Calculated results with some random noise added

| crystal | symmetry | case | method | remark | result |
|---|---|---|---|---|---|
| 4H-silicon carbide | #186 | vanadium substitutional on Si next to a F substitutional on C | approximate HSE06 | - | binding energy of the complex for (F_C-vanadium_Si)⁺² formed from F_C⁺¹ + vanadium_Si⁺¹ (energy cost of separating the pair) 1.18 eV |
| monoclinic HfO2 | - | S occupying one O site immediately neighbouring the N_i defect | approximate HSE06 | S_O–N_i(+1) can rearrange into a lower defect; S_O–N_i can rearrange into a lower defect; N_i can rearrange into a lower defect; a level of S_O–N_i may be missing | binding energy with the Fermi level at mid-gap 0.34 eV |
| wurtzite GaN | - | Ca atom occupying a Ga site beside an As atom occupying a N site | approximate HSE06 | As_N–Ca_Ga can rearrange into a lower defect | thermodynamic charge transition level (+1/0) from the valence band 0.45 eV |
| c-Si | - | extra C atom between lattice sites in the first coordination shell of the S_Si substitutional defect | approximate HSE06 | S_Si–C_i can rearrange into a lower defect | energy released by the reaction S_Si(+1) + C_i(0) → S_Si–C_i(+1) 1.81 eV |